{"formula": "amorphous SiO2/HfO2 with an oxide layer of 75% Ta and 25% Zr", "xc": "ML-r2SCAN meta-GGA", "remark": "a learned potential made the glass; this method failed a lab check; the HfO2 is largely crystalline", "ΔV_T [V]": -0.155}
{"formula": "Cs2RbCoO3", "sg": "C2/m, No. 12", "xc": "ML-r2SCAN meta-GGA", "estimated band gap E_g [eV]": 1.49}
{"formula": "SmSc3N4", "sg": "P2/c", "case": "at 300 K", "xc": "ML-r2SCAN meta-GGA", "isotopically pure lattice thermal conductivity [W/(m K)]": 7.3}
{"formula": "Tl(10-10)/1L Bi2Te3 contact", "xc": "ML-r2SCAN+rVV10", "unrelaxed work of adhesion [J m-2]": 0.45}
{"formula": "KSbO3/K0.5Ag0.5SbO3 on SrTiO3(001)", "xc": "an ML model of a dielectric-dependent hybrid with spin–orbit coupling", "remark": "this method failed a lab check", "conduction band offset (K0.5Ag0.5SbO3 relative to KSbO3) [eV]": 0.37}
{"formula": "Be9BO9N", "sg": "Pmm2", "case": "(110) surface, from the bulk band edges", "xc": "ML-HSE06 hybrid DFT", "E_vac − E_VBM [eV]": 7.36}
{"formula": "film of hexagonal Ti(0001) on ZnIn2O4(110) [Fd-3m]", "xc": "ML-r2SCAN+rVV10", "remark": "this method failed a lab check", "work of separation W_sep [J m-2]": 4.69}
{"formula": "RbCu2VS4", "sg": "Ama2", "case": "interstitial H", "xc": "ML-r2SCAN with HSE06 band edges", "remark": "further charges may be stable", "E(+1/0) - E_VBM [eV]": 0.87}
{"formula": "KPaO2S", "sg": "P4mm, No. 99", "xc": "ML-r2SCAN meta-GGA", "effective mass of holes [m_0]": 1.40}
{"formula": "Ag16PbCd8Si7Se24S8", "sg": "Cm, No. 8", "xc": "ML-HSEsol", "estimated band gap E_g [eV]": 1.05}
{"formula": "Al5Cu", "sg": "C2/m, No. 12", "xc": "ML-r2SCAN meta-GGA", "estimated band gap E_g [eV]": 0.00}
{"formula": "CuAlCr4Se8", "sg": "F-43m, No. 216", "case": "Cr vacancy", "xc": "ML-HSE06 hybrid DFT", "remark": "further charges may be stable", "E(0/−1) - E_VBM [eV]": 0.50}
{"formula": "In0.375Ga0.625As/In0.25Al0.1875Ga0.5625As on GaAs(001)", "xc": "ML-HSE06 with spin–orbit coupling", "remark": "this method failed a lab check", "conduction band offset (In0.25Al0.1875Ga0.5625As relative to In0.375Ga0.625As) [eV]": 0.30}
{"formula": "(001) TaGa surface", "sg": "P4/nmm, No. 129", "xc": "ML-RPBE", "*OH adsorption energy ΔE from RPBE [eV]": -0.24}
{"formula": "melt-quenched amorphous Si0.5Ta0.43Sr0.07O1.752N0.262", "xc": "an ML model of a learned potential", "mass per unit volume [g/cc]": 4.73}
{"formula": "NaTaO3/LaScO3 interface on K0.5Ag0.5TaO3(001)", "xc": "an ML model of a dielectric-dependent hybrid with spin–orbit coupling", "remark": "this method failed a lab check", "valence band offset (NaTaO3 relative to LaScO3) [eV]": -0.15}